a-As–Te (21 at.% As and 79 at.% Te); ML-HSE06 hybrid DFT (remark: a learned potential made the glass); estimated energy gap excluding band tails: 1.2 eV